Crystal; Symmetry; Method; Cohesive energy [eV per atom]
SrLa3Y2Bi9Te18; P3m1; ML-r²SCAN+rVV10; 3.67